Rough figures, taken from calculations and perturbed at random

According to approximate HSE06, the (Nb_Hf + Zr_Hf) complex in monoclinic HfO2 has a transition level ε(0/−1) measured from the VBM of 4.15 eV.